{"formula": "Bi2Al4O9(010) (Pbam) with a Ti5Se4(110) (I4/m) overlayer", "xc": "ML-r2SCAN+rVV10", "remark": "this method failed a lab check", "work of separation [J/m²]": 0.8}
{"formula": "P213 CoSi(100) on Fm-3m Rb2O(111)", "xc": "ML-r2SCAN+rVV10", "remark": "this method failed a lab check", "work of separation [J/m²]": 0.6}
{"formula": "Mg3NF3(100) (Pm-3m) with a Si2N2O(010) (Cmc21) overlayer", "xc": "ML-r2SCAN+rVV10", "remark": "this method failed a lab check", "work of separation [J/m²]": 2.1}
{"formula": "AgScSe2(10-10) (P-3m1) with a Pt(100) (Fm-3m) overlayer, fit 2", "xc": "ML-r2SCAN+rVV10", "remark": "this method failed a lab check", "work of separation [J/m²]": 2.4}
{"formula": "YF3(010) (Pnma) with a CaAg(111) (Cmcm) overlayer", "xc": "ML-r2SCAN+rVV10", "remark": "this method failed a lab check", "work of separation [J/m²]": 0.6}
{"formula": "Ti3AlC2(0001) (P63/mmc) with a Cu2ZnGeSe4(101) (I-42m) overlayer", "xc": "ML-r2SCAN+rVV10", "remark": "this method failed a lab check", "work of separation [J/m²]": 3.4}
{"formula": "LaBr3(10-10) (P63/m) with a CuAlSe2(110) (I-42d) overlayer", "xc": "ML-r2SCAN+rVV10", "remark": "this method failed a lab check", "work of separation [J/m²]": 0.2}
{"formula": "Pb2ZrTiO6(100) (I4mm) [perovskite (110)] with a Sc3InN(100) (Pm-3m) overlayer", "xc": "ML-r2SCAN+rVV10", "remark": "this method failed a lab check", "work of separation [J/m²]": 2.8}